Rough figures, taken from calculations and perturbed at random

Task: estimate the approximate HSE06 result for the complex formed by a F dopant on an O site and a C dopant on an O site (F<sub>O</sub>–C<sub>O</sub>) in ZrHfO<sub>4</sub> [No. 7] (ordered alloy).
Answer: binding energy E<sub>b</sub> (C<sub>O</sub><sup>0</sup> + F<sub>O</sub><sup>+</sup> ⇌ (C<sub>O</sub>-F<sub>O</sub>)<sup>+</sup>, positive if bound) 0.31 eV

Q: What does approximate HSE06 give for the complex formed by a H interstitial defect and a H interstitial defect (H<sub>i</sub>–H<sub>i</sub>) in ZnTe?
A: The binding energy E<sub>b</sub> (E<sub>F</sub> at midgap, positive if bound) is 2.34 eV.

Q: What does approximate HSE06 give for the complex formed by an O interstitial defect and an O interstitial defect (O<sub>i</sub>–O<sub>i</sub>) in Si?
A: The binding energy E<sub>b</sub> (neutral defects, positive if bound) is 0.48 eV.

Task: estimate the approximate HSE06 result for the complex formed by a Hf dopant on a Si site and a Ga dopant on a Si site (Hf<sub>Si</sub>–Ga<sub>Si</sub>) in α-quartz SiO<sub>2</sub> [No. 154] (remark: Ga_Si–Hf_Si(+1) has rearranged away from the named sites; the host may rearrange around Ga_Si–Hf_Si(+1)).
Answer: binding energy E<sub>b</sub> (Ga<sub>Si</sub><sup>+</sup> + Hf<sub>Si</sub><sup>0</sup> ⇌ (Ga<sub>Si</sub>-Hf<sub>Si</sub>)<sup>+</sup>, positive if bound) 0.23 eV

Task: estimate the approximate HSE06 result for the complex formed by a Si dopant on a Zr site and a Nb dopant on a Zr site (Si<sub>Zr</sub>–Nb<sub>Zr</sub>) in m-ZrO<sub>2</sub>.
Answer: binding energy E<sub>b</sub> (Nb<sub>Zr</sub><sup>-</sup> + Si<sub>Zr</sub><sup>0</sup> ⇌ (Nb<sub>Zr</sub>-Si<sub>Zr</sub>)<sup>-</sup>, positive if bound) -0.15 eV

Task: estimate the approximate HSE06 result for the complex formed by a Cl dopant on a Se site and an Al dopant on a Zn site (Cl<sub>Se</sub>–Al<sub>Zn</sub>) in ZnSe.
Answer: binding energy E<sub>b</sub> (E<sub>F</sub> at the VBM, positive if bound) -0.71 eV

Task: estimate the approximate HSE06 result for the complex formed by a missing Ge atom and a P dopant on a Si site (V<sub>Ge</sub>–P<sub>Si</sub>) in zinc-blende SiGe [No. 216] (ordered alloy) (remark: P_Si–v_Ge(-1) can rearrange into a lower defect; P_Si(+1) can rearrange into a lower defect; v_Ge(-1) can rearrange into a lower defect).
Answer: binding energy E<sub>b</sub> (E<sub>F</sub> at midgap, positive if bound) 1.34 eV

Task: estimate the approximate HSE06 result for the complex formed by Si on the N site and a P dopant on a Si site (Si<sub>N</sub>–P<sub>Si</sub>) in β-Si<sub>3</sub>N<sub>4</sub> (remark: some electrons of P_Si–Si_N(-4) may be the host's own; P_Si–Si_N(-4) may not be converged; P_Si–Si_N can rearrange into a lower defect; the host may rearrange around P_Si–Si_N(-4); some electrons of P_Si(-3) may be the host's own).
Answer: binding energy E<sub>b</sub> (P<sub>Si</sub><sup>3-</sup> + Si<sub>N</sub><sup>-</sup> ⇌ (P<sub>Si</sub>-Si<sub>N</sub>)<sup>4-</sup>, positive if bound) 2.47 eV

Task: estimate the approximate HSE06 result for the complex formed by a missing Si atom and an O dopant on a C site (V<sub>Si</sub>–O<sub>C</sub>) in 4H-SiC (remark: v_Si can rearrange into a lower defect).
Answer: binding energy E<sub>b</sub> (E<sub>F</sub> at midgap, positive if bound) 4.18 eV

Q: What does approximate HSE06 give for the complex formed by a Sr dopant on a Hf site and a N dopant on an O site (Sr<sub>Hf</sub>–N<sub>O</sub>) in monoclinic HfO<sub>2</sub> [No. 14]?
A: The binding energy E<sub>b</sub> (N<sub>O</sub><sup>-</sup> + Sr<sub>Hf</sub><sup>2-</sup> ⇌ (N<sub>O</sub>-Sr<sub>Hf</sub>)<sup>3-</sup>, positive if bound) is -0.5 eV.

Task: estimate the approximate HSE06 result for F on O's site next to Hf on Al's site in alpha-Al2O3 [R-3c].
Answer: binding energy E<sub>b</sub> (F<sub>O</sub><sup>+</sup> + Hf<sub>Al</sub><sup>+</sup> ⇌ (F<sub>O</sub>-Hf<sub>Al</sub>)<sup>2+</sup>, positive if bound) -0.1 eV

Q: What does approximate HSE06 give for the complex formed by a H interstitial defect and a C dopant on an O site (H<sub>i</sub>–C<sub>O</sub>) in c-In<sub>2</sub>O<sub>3</sub> (remark: C_O–H_i(+7) may not be converged; C_O(+6) may not be converged)?
A: The binding energy E<sub>b</sub> (C<sub>O</sub><sup>6+</sup> + H<sub>i</sub><sup>+</sup> ⇌ (C<sub>O</sub>-H<sub>i</sub>)<sup>7+</sup>, positive if bound) is -1.49 eV.

Q: What does approximate HSE06 give for the complex formed by a missing N atom and a Mg dopant on a B site (V<sub>N</sub>–Mg<sub>B</sub>) in hexagonal BN?
A: The binding energy E<sub>b</sub> (Mg<sub>B</sub><sup>-</sup> + V<sub>N</sub><sup>0</sup> ⇌ (Mg<sub>B</sub>-V<sub>N</sub>)<sup>-</sup>, positive if bound) is 3.35 eV.

Q: What does approximate HSE06 give for the complex formed by a Sn dopant on an In site and a Si dopant on a Ga site (Sn<sub>In</sub>–Si<sub>Ga</sub>) in CuAu-I ordered GaInAs<sub>2</sub> (ordered alloy)?
A: The binding energy E<sub>b</sub> (Si<sub>Ga</sub><sup>+</sup> + Sn<sub>In</sub><sup>+</sup> ⇌ (Si<sub>Ga</sub>-Sn<sub>In</sub>)<sup>2+</sup>, positive if bound) is -0.45 eV.

Task: estimate the approximate HSE06 result for the complex formed by a F interstitial defect and a Si dopant on a Ga site (F<sub>i</sub>–Si<sub>Ga</sub>) in ZnGaInO<sub>4</sub> [No. 10] (ordered alloy) (remark: Si_Ga–F_i(+2) can rearrange into a lower defect; Si_Ga–F_i can rearrange into a lower defect; the host may rearrange around Si_Ga–F_i(+2); F_i can rearrange into a lower defect).
Answer: binding energy E<sub>b</sub> (E<sub>F</sub> at the VBM, positive if bound) -0.35 eV

Q: What does approximate HSE06 give for the complex formed by a N interstitial and a H interstitial defect (N<sub>i</sub>–H<sub>i</sub>) in AlN?
A: The binding energy E<sub>b</sub> (H<sub>i</sub><sup>+</sup> + N<sub>i</sub><sup>0</sup> ⇌ (H<sub>i</sub>-N<sub>i</sub>)<sup>+</sup>, positive if bound) is 1.68 eV.